Crystal	Symmetry	System	Method	Result
tetragonal scandium oxychloride	P4/nmm	-	ML-r2SCAN meta-GGA	vibrational zero-point energy 55 meV atom⁻¹
monoclinic RbBa6V5F36	C2/m	-	ML-r2SCAN meta-GGA	spontaneous magnetization 0.03 T
tetragonal WOI4	I4	-	ML-r2SCAN+rVV10 and r2SCAN	maximum longitudinal piezoelectric strain coefficient 39 pC/N
filled skutterudite CeOs4Sb12	-	-	ML-r2SCAN meta-GGA	unscreened Drude ħω_p 1.4 eV
orthorhombic InZn6Ga2	Immm	-	ML-r2SCAN meta-GGA	Im ε_inter at ħω = 1.25 eV 60
monoclinic Mn2Fe3Br15	C2/c	-	ML-r2SCAN meta-GGA	energy gain of the FM state over the most stable alternative spin configuration -48 meV per magnetic atom
monoclinic Sr8Ti11SiGe8O48	P21	-	ML-r2SCAN meta-GGA	highest LO phonon frequency at Γ 952 1/cm
orthorhombic Ba3Rh2Ge2	Immm	-	ML-r2SCAN meta-GGA	wavelength of the dip in reflectivity 523 nm
cubic calcium molybdate	F-43m	-	ML-r2SCAN meta-GGA	S-wave velocity V_S 2.0 km/s
In0.125Al0.375Ga0.5As0.5625P0.4375/AlAs1−xPx (x = 0.625) heterostructure, strained to InAs (001)	-	-	ML-HSE06 + spin-orbit coupling	predicted band gap of AlAs0.375P0.625 0.9 eV
trigonal CrCo3Au2	P-3m1	-	ML-r2SCAN meta-GGA	fractional change in magnetic moment per fractional change in volume 1.0
ZnCrVF6	P312	at 300 K	ML-r2SCAN+U	phonon frequency below which 50% of the heat is carried 68 1/cm
tetragonal FrCs8K3Cd4H20	I4/mcm	-	ML-r2SCAN shifted to the HSE06 gap	photovoltaic efficiency limit of a 0.5 μm film from direct optical transitions 0 %
Rb4Np3PO12	R3	-	ML-HSE06 hybrid DFT	refractive index 1.9
tetragonal Cs4K2Ni3O6	I4/mmm	-	ML-HSE06 hybrid DFT	max. atomic moment 1.5 μ_B
Ca7La3Pd2Au8	P4/mmm	-	ML-r2SCAN meta-GGA	reflectance at 450 nm 43 %